Pt2In (space group P-3m1, No. 164)
functional: ML-r2SCAN+D4
bulk modulus: 191 GPa

Ba16Sr7PtU8O48 (space group I4/mmm, No. 139)
functional: ML-r2SCAN
bulk modulus: 99 GPa

BaB12H12 (space group P31c)
functional: ML-r2SCAN
bulk modulus: 16.1 GPa

Y4V2Si4B4Ru5 (space group P4/mbm, No. 127)
functional: ML-r2SCAN
bulk modulus: 175 GPa

Mg2PtAs (space group P63/mmc, No. 194)
functional: ML-r2SCAN
bulk modulus: 95 GPa

Mo2HfZnN4 (space group P2/m)
functional: ML-r2SCAN
bulk modulus: 267 GPa

Mg6Zn3In (space group P63mc)
functional: ML-r2SCAN
bulk modulus: 50.0 GPa

ScHfSb (space group P4/nmm, No. 129)
functional: ML-r2SCAN
bulk modulus: 96 GPa

Na3MgFe2(PO4)3 (space group C2/c, No. 15)
functional: ML-r2SCAN+U
bulk modulus: 95 GPa

ScMn2Al4 (space group Immm, No. 71)
functional: ML-r2SCAN
bulk modulus: 89 GPa

SbAsSe2S (space group Pnma, No. 62)
functional: ML-r2SCAN+rVV10
bulk modulus: 27.3 GPa

NiZr7Te14 (space group P3)
functional: ML-r2SCAN
bulk modulus: 25.5 GPa

Mg2RuIr5B2 (space group P4/mbm, No. 127)
functional: ML-r2SCAN
bulk modulus: 250 GPa

Au7Mg (space group Fm-3m, No. 225)
functional: ML-r2SCAN
bulk modulus: 143 GPa

Li3Nb3Mo4Rh20 (space group P2/m)
functional: ML-r2SCAN
bulk modulus: 229 GPa

CsTaSiS5 (space group P-1)
functional: ML-r2SCAN+rVV10
bulk modulus: 22.1 GPa

Sc4ReO8 (space group C2/c, No. 15)
functional: ML-r2SCAN
bulk modulus: 175 GPa

Hf2Zr2Cd3Hg3Rh3 (space group Cm)
functional: ML-r2SCAN
bulk modulus: 117 GPa

Cs3RbRu2O8 (space group P-3, No. 147)
functional: ML-r2SCAN
bulk modulus: 22.8 GPa

Na4AgCl6 (space group Cc, No. 9)
functional: ML-r2SCAN+rVV10
bulk modulus: 22.7 GPa

Y3Sc4Zn2 (space group R3m, No. 160)
functional: ML-r2SCAN
bulk modulus: 55 GPa

Cr2NbN2 (space group C2/m, No. 12)
functional: ML-r2SCAN+rVV10
bulk modulus: 202 GPa

ZnSiMnO4 (space group P4122)
functional: ML-r2SCAN+U
bulk modulus: 186 GPa

HfTiMnCo (space group P4mm, No. 99)
functional: ML-r2SCAN
bulk modulus: 163 GPa